O11Tb2Te4 [C2/c, No. 15] was studied in ML-r2SCAN shifted to the HSE06 gap (remark: 4f levels left out), where its estimated absorption onset relative to the band gap equals 0.109 eV.

Within ML-r2SCAN shifted to the HSE06 gap, Mo2O8TlY [P1, No. 1] is found to have an estimated absorption onset relative to the band gap of 0.195 eV.

Within ML-r2SCAN shifted to the HSE06 gap, AsCd2O6Pr [P1, No. 1] (remark: 4f levels left out) is found to have an estimated absorption onset relative to the band gap of 0.706 eV.

Within ML-r2SCAN+U shifted to the HSE06 gap, MnNi6O8 [Fm-3m, No. 225] is found to have an estimated absorption onset relative to the band gap of 0.416 eV.

Within ML-r2SCAN shifted to the HSE06 gap with spin–orbit coupling, AlInNa2Sn4 [P2_1, No. 4] is found to have an estimated absorption onset relative to the band gap of 0.262 eV.

Within ML-r2SCAN+rVV10 shifted to the HSE06 gap, AlGaS3 [Cmc2_1, No. 36] is found to have an estimated absorption onset relative to the band gap of 0.300 eV.

B6Ba7O18Si [R-3, No. 148] was studied in ML-r2SCAN shifted to the HSE06 gap, where its estimated absorption onset relative to the band gap equals 0.529 eV.

Al7CoO18Rh4 [P2, No. 3] was studied in ML-r2SCAN+U shifted to the HSE06 gap, where its estimated absorption onset relative to the band gap equals 0.086 eV.

NaAgCd2Cl6 [C2/c] was studied in ML-r2SCAN+rVV10 shifted to the HSE06 gap, where its estimated absorption onset relative to the band gap equals 0.526 eV.

Within ML-r2SCAN+rVV10 shifted to the HSE06 gap, BeK2Se2 [Ibam, No. 72] is found to have an estimated absorption onset relative to the band gap of 0.208 eV.

Within ML-r2SCAN+U shifted to the HSE06 gap, Cs4Fe4Ga3InO12 [P-1, No. 2] is found to have an estimated absorption onset relative to the band gap of 0.699 eV.

KBi(SeO4)2 [R-3] was studied in ML-r2SCAN shifted to the HSE06 gap with spin–orbit coupling, where its estimated absorption onset relative to the band gap equals 0.221 eV.

Within ML-r2SCAN+U shifted to the HSE06 gap, CoLaO6SrTe [Cm, No. 8] is found to have an estimated absorption onset relative to the band gap of 0.540 eV.

KReO2F4 [P-421m] was studied in ML-r2SCAN+rVV10 shifted to the HSE06 gap, where its estimated absorption onset relative to the band gap equals 0.016 eV.

F6GaH8LiN2 [Fm-3m, No. 225] was studied in ML-r2SCAN shifted to the HSE06 gap, where its estimated absorption onset relative to the band gap equals 0.311 eV.

Dy5Mo2O12 [C2, No. 5] was studied in ML-r2SCAN+U shifted to the HSE06 gap (remark: 4f levels left out), where its estimated absorption onset relative to the band gap equals 0.260 eV.

As4H14Ga2N2Se5 [C2/c] was studied in ML-r2SCAN+rVV10 shifted to the HSE06 gap, where its estimated absorption onset relative to the band gap equals 0.139 eV.

Tl3Ce3HfSe8 [R-3m] was studied in ML-r2SCAN+rVV10 shifted to the HSE06 gap, where its estimated absorption onset relative to the band gap equals 0.161 eV.

Within ML-r2SCAN shifted to the HSE06 gap, Cs2Fr3IO6 [C2/m, No. 12] is found to have an estimated absorption onset relative to the band gap of 0.805 eV.

Within ML-r2SCAN shifted to the HSE06 gap, Cs2HgO4Ti [P2/m, No. 10] is found to have an estimated absorption onset relative to the band gap of 0.461 eV.

Ag2Se2TeZr [C2/m, No. 12] was studied in ML-r2SCAN shifted to the HSE06 gap, where its estimated absorption onset relative to the band gap equals 0.240 eV.

Within ML-r2SCAN+U shifted to the HSE06 gap, Mg3NiO4 [Cm, No. 8] is found to have an estimated absorption onset relative to the band gap of 0.114 eV.

Cl2H5N3S7 [P-1, No. 2] was studied in ML-r2SCAN+rVV10 shifted to the HSE06 gap, where its estimated absorption onset relative to the band gap equals 0.091 eV.

Within ML-r2SCAN+rVV10 shifted to the HSE06 gap, KLiSe2Sn [C2/m, No. 12] is found to have an estimated absorption onset relative to the band gap of 0.211 eV.